Estimated by a model fitted to DFT

We ran ML-HSE06 on an interstitial Li atom next to Si at a site normally held by Mo in molybdenite (MoS2) (space group P63/mmc) and found that its binding energy of the neutral pair is 1.72 eV.
We ran estimated HSE06 on the Mo interstitial with charge +6 in In2O3 (space group Ia-3) (bixbyite) and found that its rate-limiting migration barrier is 1.68 eV.
We ran ML-predicted HSE06 on a single Hf atom replacing Ga in the first coordination shell of interstitial C in β-Ga2O3 and found that its binding energy (attraction positive) for Hf_Ga(+1) + C_i(+1) → Hf_Ga–C_i(+2) is -0.48 eV.
When Y on the Zn sublattice in the first coordination shell of an empty Zn lattice site in wurtzite ZnO (space group P63mc) is calculated with estimated HSE06 (remark: shallow levels aren't counted), the +1/0 level relative to the VBM is 0.33 eV.
When a single O vacancy in the first coordination shell of an empty O lattice site in monoclinic ZrO2 (space group P21/c) is calculated with surrogate HSE06, the charge-conserving binding energy for v_O(0) + v_O(0) → v_O–v_O(0) is 0.12 eV.
When the nearest-neighbour configuration of K occupying one Ga site and one Ca atom in place of a host In atom in crystalline InGaZnO4, with Ga and Zn ordered in rows is calculated with ML-estimated HSE06 (remark: shallow levels aren't counted), the position of the +1/0 level above the VBM is 0.45 eV.
When vanadium at an interstitial site adjacent to B incorporated on the Be sublattice in wurtzite BeO is calculated with ML-estimated HSE06, the binding energy Eb (B_Be′′′ + vanadium_i′ → (B_Be-vanadium_i)′′′′, energy cost of separating the pair) is 3 eV.
When the F_O-Zr_Mg complex in MgO (space group Fm-3m) is calculated with ML-estimated HSE06 (remark: shallow levels aren't counted), the ε(+1/0) − E_V is 6.17 eV.
When the B_Si-Re_Si pair in zircon-type HfSiO4 is calculated with surrogate HSE06, the binding energy for B_Si(-1) + Re_Si(-3) → B_Si–Re_Si(-4) is -0.61 eV.
When Al on Hf's site next to Lu on Hf's site in monoclinic HfO2 is calculated with surrogate HSE06 (remark: shallow levels aren't counted), the thermodynamic charge transition level (0/-2) from the valence band is 1.43 eV.
When Cu in place of one Al atom paired with a Na_i interstitial in sapphire (Al2O3) is calculated with estimated HSE06, the reaction energy gain for Cu_Al(-1) + Na_i(+1) → Cu_Al–Na_i(0) is 0.93 eV.
We ran ML-estimated HSE06 on the La_Si-O_C pair in 4H-SiC and found that its binding energy for all-neutral constituents is 3.79 eV.
When Re_int [+3] in zinc-blende ZnTe is calculated with ML-estimated r2SCAN, the migration enthalpy is 1.37 eV.
When the -1 state of mobile interstitial Nb in SiGe (space group F-43m) (ordered zinc-blende) is calculated with ML-HSE06, the migration barrier is 1.85 eV.
We ran ML-r2SCAN on migration of interstitial Ta in LaAlO3 (space group R-3c) (rhombohedral, charge +3) and found that its migration barrier is 2.05 eV.
When the nearest-neighbour configuration of Ti occupying one Al site and the W_Al substitutional defect in wurtzite AlN is calculated with estimated HSE06 (remark: shallow levels aren't counted), the ε(+3/+2) referenced to the valence band edge is 1.87 eV.
We ran surrogate r2SCAN on P_i [-1] in Ge (diamond-cubic) and found that its diffusion barrier is 0.66 eV.
When a F atom occupying a P site beside C on the P site in zinc-blende InP (space group F-43m) is calculated with surrogate HSE06, the binding energy (positive if they attract) (between neutral defects) is 1.46 eV.
We ran ML-estimated HSE06 on F on N's site next to Hf on Ga's site in wurtzite GaN (remark: shallow levels aren't counted) and found that its transition level above valence band (+3/+1) is 1.89 eV.
When one Zn atom in place of a host Si atom paired with interstitial Cu at nearest-neighbour distance in α-quartz SiO2 is calculated with ML-estimated HSE06 (remark: shallow levels aren't counted), the location of ε(0/-1) above the valence band edge is 2.52 eV.
We ran ML-HSE06 on the nearest-neighbour pair of Na occupying one Hf site and O at an interstitial site in HfZrO4 (space group Pc) (an ordered alloy) (remark: shallow levels aren't counted) and found that its -3/-5 ionization level above the VBM is 2.75 eV.
When the F_O–V_O complex in the +1 charge state in Sc2O3 (bixbyite) is calculated with ML-estimated HSE06, the activation energy for migration is 2.35 eV.
When Re on the Si sublattice and one As atom in place of a host Si atom side by side in β-Si3N4 (space group P63/m) is calculated with estimated HSE06 (remark: shallow levels aren't counted), the -2/-3 transition level relative to the CBM (downward) is 0.41 eV.
We ran estimated HSE06 on F on Si's site next to In on Si's site in silicon and found that its binding energy (positive if they attract) (Fermi level at the conduction band's bottom) is 1.38 eV.
When the Ca_Y-P_Y pair in bixbyite Y2O3 is calculated with ML-HSE06, the binding energy (positive if they attract) (Ca_Y(-1) + P_Y(+2) → Ca_Y–P_Y(+1)) is 0.76 eV.
When Mn_int [+3] in GeO2 (space group P3121) (α-quartz) is calculated with ML-predicted r2SCAN, the hopping barrier for long-range diffusion is 0.37 eV.
When the Li-on-W substitution in the first coordination shell of Se at a site normally held by S in tungstenite (WS2) (space group P63/mmc) is calculated with ML-predicted HSE06 (remark: shallow levels aren't counted), the transition level above valence band (-2/-3) is 1.15 eV.
We ran ML-estimated r2SCAN on I substituting Au and migrating via a Au vacancy in fcc Au and found that its activation energy for migration is 0.82 eV.
We ran ML-predicted HSE06 on the nearest-neighbour configuration of the Ta_La substitutional defect and Zr substituting for La in hexagonal La2O3 (space group P-3m1) and found that its binding energy for Ta_La(0) + Zr_La(0) → Ta_La–Zr_La(0) is 0.4 eV.